# ML estimates for possibly hypothetical materials (not first-principles results)

formula  space group  case  theory  remark  result
CaSnO<sub>3</sub>–KTa<sub>0.75</sub>Nb<sub>0.25</sub>O<sub>3</sub> heterointerface, coherently strained to (001)-oriented SrTiO<sub>3</sub>  -  -  an ML model of a dielectric-dependent hybrid + SOC  this method failed a lab check  valence band offset (CaSnO<sub>3</sub> relative to KTa<sub>0.75</sub>Nb<sub>0.25</sub>O<sub>3</sub>) -0.57 eV
Zr10Si6S  P-31m  -  ML-DFT-r2SCAN  -  ρ(300 K) 69 uOhm cm
BaCu<sub>4</sub>Ge<sub>2</sub>  Cmmm  (100) surface plane  ML-DFT-r2SCAN  -  WF 3.60 eV
melt-quenched amorphous Si<sub>0.11</sub>As<sub>0.05</sub>S<sub>0.84</sub>  -  -  ML-r2SCAN+D3  a learned potential made the glass  energy of formation -0.17 eV per atom
melt-quenched amorphous Ga<sub>0.73</sub>Sr<sub>0.17</sub>Mg<sub>0.1</sub>O<sub>1.365</sub>  -  -  ML-r2SCAN+rVV10  a learned potential made the glass  elastic modulus (E) 93 GPa
Al2SiTe  I-42d  Os on Te's site  ML-r2SCAN+rVV10 with HSE06 band edges  further charges may be stable  (0/-) acceptor level above the valence band 0.33 eV
Y5Co4Bi  P4/mmm  -  ML-DFT-r2SCAN  -  shear elastic modulus 42.2 GPa
a-Y<sub>0.45</sub>Ni<sub>0.43</sub>Nb<sub>0.12</sub>  -  -  ML-DFT-r2SCAN  a learned potential made the glass  mass density 6.18 g/cm^3